ML estimates for possibly hypothetical materials

Formula  Space group  Functional  Largest spin moment within a sphere [μB]
CePaO4  I41/amd, no. 141  ML-DFT (r2SCAN)  0.89
Ce3HfTh2Te8S4  P213  ML-DFT (r2SCAN)  0.87
CuGeTeO6  C2/c  ML-r2SCAN+U  0.79
SrCu2V2O8  P1, no. 1  ML-r2SCAN+U  0.73
Cr5Rh6As  C2/m  ML-DFT (r2SCAN)  2.86
MnCrVTe4  Cm, no. 8  ML-DFT (r2SCAN)  4.11
Ta4Co8BP3  I4mm, no. 107  ML-DFT (r2SCAN)  0.74
Co2NiAs  Fm-3m, no. 225  ML-DFT (r2SCAN)  1.44
BaSr2CoO5  I4/mcm, no. 140  ML-r2SCAN+U  2.99
Ga2Fe6SiIr2Rh  P-1  ML-DFT (r2SCAN)  3.05
Ba2Co3F10  C2/m  ML-r2SCAN+U  2.68
La2Ga4Fe5GeC2  P4/mmm, no. 123  ML-DFT (r2SCAN)  2.31
Ba2Ni(OH)6  P21/c, no. 14  ML-r2SCAN+U  1.69
BaYMn4P4  P-6m2  ML-DFT (r2SCAN)  3.59
YMn3Pt12  P4/mmm, no. 123  ML-DFT (r2SCAN)  4.12
Sr2FeAsO6  P4/mmm, no. 123  ML-r2SCAN+U  3.86
MnInCrTe3  Cmcm, no. 63  ML-r2SCAN+rVV10  4.04
Ga2Mn3Ni  Ama2, no. 40  ML-DFT (r2SCAN)  3.66
Ba2MnSnTe5  Cmc21, no. 36  ML-r2SCAN+rVV10  4.33
Mn2MgPt4  P-1  ML-DFT (r2SCAN)  4.02
YIrGe2  Immm, no. 71  ML-DFT (r2SCAN)  0.25
TiBiCo6  P4/mmm, no. 123  ML-DFT (r2SCAN)  1.81
La4Co4Ga  C2/m, no. 12  ML-DFT (r2SCAN)  1.49
AlV2Ga4  I4/mmm  ML-DFT (r2SCAN)  1.47